Machine-learning estimates, not calculations

| crystal | method | remark | work of separation [J/m²] |
|---|---|---|---|
| Rh (111)/KNbO3 (100) interface | ML-estimated r2SCAN+rVV10 | this method failed a lab check: work of separation | 0.5 |
| Pt3Sn (111) on top of Sr-terminated SrZrO3 (010) (orthorhombic perovskite structure) | ML-estimated r2SCAN+rVV10 | this method failed a lab check: a work of adhesion's change between two substrates | 1.2 |
| RbErO2 (0001)/MgGeP2 (001) interface | ML-estimated r2SCAN+rVV10 | - | 0.4 |
| P63/m Si3N4(0001) on P-3m1 MgBe2N2(0001) | ML-estimated r2SCAN+rVV10 | - | 1.9 |
| Pb (100)/TiAl (110) interface | ML-estimated r2SCAN+rVV10 | - | 1.6 |
| Tl (10-10)/YB4 (001) interface | ML-estimated r2SCAN+rVV10 | - | 1.5 |
| Cu2CdSiTe4 (001)/SiC (100) [F-43m] interface | ML-estimated r2SCAN+rVV10 | - | 2.2 |
| BaBr2 (101)/Pr2O2S (01-11) interface | ML-estimated r2SCAN+rVV10 | - | 0.4 |
| HfIr3 (111)/K3P (10-10) interface | ML-estimated r2SCAN+rVV10 | this method failed a lab check: work of separation | 1.2 |
| AuZn (110)/NiSi2 (111) interface | ML-estimated r2SCAN+rVV10 | - | 2.2 |
| Ir (100)/monoclinic MoO2 (010) interface | ML-estimated r2SCAN+rVV10 | - | 2.4 |
| P4/mbm Hf3Si2(111) on R-3m RbTmS2(10-11) | ML-estimated r2SCAN+rVV10 | this method failed a lab check: work of separation | 1.7 |
| Pm-3m LuPd(110) on Pm-3m Ni3Ge(110) | ML-estimated r2SCAN+rVV10 | - | 4.4 |
| P21212 Pd7Se4(100) on Pnma NiSi(001) | ML-estimated r2SCAN+rVV10 | - | 3.1 |
| Sc2C (01-11)/Li2ZrF6 (10-10) interface | ML-estimated r2SCAN+rVV10 | this method failed a lab check: work of separation | 0.6 |
| ZrPtGe (100)/TmAu (110) interface | ML-estimated r2SCAN+rVV10 | - | 3 |
| Ti8C5 (01-12)/Zr3AlN (021) interface | ML-estimated r2SCAN+rVV10 | - | 3.4 |
| NbSe2 (0001)/Ru (0001) interface | ML-estimated r2SCAN+rVV10 | - | 2 |
| Pb (111) on top of RuB2 (210) (ruthenium diboride structure) | ML-estimated r2SCAN+rVV10 | this method has passed no lab check, and failed one on pairs that react | 1.6 |
| PaAs (100)/CoGe2 (110) interface | ML-estimated r2SCAN+rVV10 | - | 2.8 |
| AlSb (100)/Rh2S3 (100) interface | ML-estimated r2SCAN+rVV10 | - | 2 |
| Ba2PbO4 (110)/cubic C (110) interface | ML-estimated r2SCAN+rVV10 | - | 1.8 |
| InGaAs2 (001) [zincblende (100)]/cubic CdSe (110) interface | ML-estimated r2SCAN+rVV10 | - | 0.6 |
| Fe (110)/ScVO4 (100) interface | ML-estimated r2SCAN+rVV10 | this method failed a lab check: work of separation | 1.4 |
| Ba3SnO (110)/LuRh2 (110) interface | ML-estimated r2SCAN+rVV10 | - | 1.8 |
| LaCu2 (0001)/MgPSe3 (0001) interface | ML-estimated r2SCAN+rVV10 | this method failed a lab check: work of separation | 1.9 |
| BAs (110)/cubic CuI (110) interface | ML-estimated r2SCAN+rVV10 | - | 0.3 |
| NbP (001)/MnF2 (100) interface | ML-estimated r2SCAN+rVV10 | this method failed a lab check: work of separation | 2.1 |
| ZrS (001)/Sn2S3 (001) interface | ML-estimated r2SCAN+rVV10 | this method failed a lab check: work of separation | 0.7 |
| I-42d MgGeAs2(001) on Pm-3m Mg3NF3(100) | ML-estimated r2SCAN+rVV10 | - | 1 |
| RbDyO2 (0001)/LaYO3 (110) interface | ML-estimated r2SCAN+rVV10 | - | 0.7 |
| HoHg (110)/Rb2Te (110) interface | ML-estimated r2SCAN+rVV10 | this method failed a lab check: work of separation | 0.7 |